A fitted model's guesses for real and hypothetical materials:

| Compound | Symmetry | System | Method | Remark | Result |
|---|---|---|---|---|---|
| Y2MgN | Cmcm | neutral N vacancy, N-rich | ML-r2SCAN | - | formation energy 4.10 eV |
| PrPtCO6 | P-31c | - | ML-r2SCAN | 4f levels left out | predicted band gap 0.00 eV |
| Mg5Be7As8 | P-42m | point defect Mg_Be | ML-r2SCAN with HSE06 band edges | further charges may be stable | transition level above valence band (+1/0) 0.01 eV |
| Pd2Si(11-21)/SiC(110) (F-43m) stack | - | - | ML-r2SCAN+rVV10 | this method failed a lab check | work of separation 2.84 J/m² |
| CaSc2Cr4Si5 | Pm | - | ML-r2SCAN | - | formation energy -0.47 eV/atom |
| melt-quenched amorphous Hf–Sr–O (32 at.% Hf, 2 at.% Sr and 66 at.% O) | - | - | ML-r2SCAN | a learned potential made the glass | static dielectric constant 18.6 |
| AgEuYSe3 | C2/m | - | ML-r2SCAN | - | predicted band gap 0.04 eV |
| film of Tl(0001) on KCl(110) | - | - | ML-r2SCAN+rVV10 | this method failed a lab check | work of separation 0.26 J/m² |